Estimates, from a fitted model

# ML-estimated atomic volume [Å³]; ML-estimated melting point [K]; ML-estimated Debye temperature θ_D [K]
RbHgCl3 30.0 625 160
FeZr6O2 16.93 2005 360
NbRhIn 17.44 1580 280
Fe2TeSe2S10 23.5 660 220
Ti2Cs6Se6O 37.5 1019 130
ZnLi2Sb2O7 10.76 1466 480
Sr2Nd2Ge2Ru2Pb3 25.5 1356 190
Te4WO2 24.6 822 160
H4C4ICl 14.65 422 180
Mn2SrF6 14.61 1291 360
FeH9C3Cl2O4 10.81 455 300
K2O3 17.85 735 280
Sb5S4 25.8 843 200
NaAsP2S6 23.2 671 220
Ga4Cu3V2O14 11.92 1478 430
CoZnNaF6 12.19 982 370
BaH3S2ClO4 14.44 656 260